Predictions of a model fitted to DFT for real and hypothetical materials (not calculations).

a-Al₀.₆Hf₀.₄O₁.₄₆N₀.₁₆/4H-SiC stack by ML-r2SCAN with hybrid band edges (remark: a learned potential made the glass; this method failed a lab check) → conduction band offset (barrier for electrons) 0.91 eV
amorphous Sb33Ge7Se60 by ML-r2SCAN+rVV10 (remark: a learned potential made the glass) → modulus of elasticity 18.3 GPa
K₃CdB₅O₁₀ [P1̄, no. 2] by ML-r2SCAN+rVV10 → formation enthalpy -2.43 eV atom⁻¹
cobalt tantalum carbide CoTaC₂ [R3̄m, no. 166] by ML-DFT-r2SCAN → plasma frequency 3.58 eV
cadmium beryllium telluride Cd₃BeTe₄ [I4̄2m, no. 121], Li-for-Be substitution (LiBe) by ML-r2SCAN+rVV10 with HSE06 band edges (remark: further charges may be stable) → (0/1-) charge transition level above the VBM 0.07 eV
Ho2Hf4ZrScAl6Co10 [P3m1] by ML-DFT-r2SCAN → incompressibility 129 GPa
P42/mnm GeO2(100) on F-43m BeTe(110) by ML-r2SCAN+rVV10 with HSE06 band edges → valence band offset of GeO₂ with respect to BeTe -3.54 eV
a-Zr₀.₇₁Al₀.₂₉O₁.₈₅₅ by ML-r2SCAN+rVV10 (remark: a learned potential made the glass) → per-atom formation energy -3.55 eV atom⁻¹
BPO4 [I-4], Cl on O's site by ML-DFT-HSE06 (remark: further charges may be stable) → (1+/0) charge transition level above the VBM 5.73 eV
praseodymium nitride PrN [Fm3̄m, no. 225], (311) facet, from the bulk band edges by ML-DFT-HSE06 (remark: 4f levels left out) → IP 2.88 eV
cubic Ca₃SnO(110) on a rhombohedral Tl₂O(0001) substrate by ML-r2SCAN+rVV10 with HSE06 band edges → valence band offset of Ca₃SnO with respect to Tl₂O 1.63 eV
sodium cadmium chloride Na₆CdCl₈ [Fm3̄m, no. 225], O-for-Cl substitution (OCl) by ML-r2SCAN with HSE06 band edges (remark: further charges may be stable) → (0/1-) charge transition level above the VBM 2.68 eV
C7H5CuN3O2 [Pnma] by ML-r2SCAN+rVV10 → effective hole mass 8.9 m0
bismuth chromium oxide Bi₂CrO₆ [Aea2, no. 41], (010) facet, from the bulk band edges by ML-DFT-r2SCAN → IP 7.17 eV
a-Ge₀.₄₃Sb₀.₁₆Se₀.₄₁ by an ML model of a learned potential → ρ_mass 4.93 g cm⁻³
GaSbO₄ [P2/c, no. 13], O monovacancy (VO) by ML-r2SCAN with HSE06 band edges (remark: further charges may be stable) → (0/1-) charge transition level above the VBM 3.58 eV
iron zirconium manganese boride FeZrMnB₆ [Pbam, no. 55] by ML-DFT-r2SCAN → incompressibility 241 GPa
Hf-Rh compound Hf₃Rh [P4/mmm, no. 123], (210) facet by ML-DFT-r2SCAN → vacuum work function 3.78 eV
monolayer PtS2 on Rh(111) by ML-r2SCAN+rVV10 → unrelaxed work of adhesion 2.00 J/m^2
MgPtGa [P-62m], (30-32) surface by ML-DFT-r2SCAN → vacuum work function 4.03 eV
strontium yttrium molybdenum oxide Sr₂YMoO₆ [C2/m, no. 12] by ML-r2SCAN+U → effective mass of electrons 0.99 m0
scandium tin tantalum oxide ScSnTaO₆ [P4₂nm, no. 102], (110) facet by ML-DFT-r2SCAN → IP 7.61 eV
α-Ti₃SiC₂(0001) grown on orthorhombic SrZrO₃(001), fit 3 by ML-r2SCAN+rVV10 (remark: this method failed a lab check) → work of separation (WoS) 2.55 J/m^2
ordered Zr₀.₇₅Hf₀.₂₅O₂ [I4̄2m, no. 121], neutral Hf monovacancy (VHf), in the hafnium-rich limit by ML-DFT-r2SCAN → energy of formation 15.06 eV